Estimates, from a fitted model

For each compound: ML-estimated band gap [eV]; ML-estimated modulus of compression [GPa]; ML-estimated Debye temperature [K]
CsBe2AsS4, 3.0 25.5 257
Ca3GeBr, 1.1 34.0 291
K2Pd0.2Te0.8Br4, 1.7 12.8 136
ZrBa₂CO₆, 4.8 109 424
LiI₀.₉₈Br₀.₀₂, 6.0 20.1 198
CoVH₇CBrO₅, 2.5 29.6 329
In₅Na₃SeO₈, 2.8 97 352
Sr₀.₉₆La₀.₀₄SnO₃, 4.4 163 501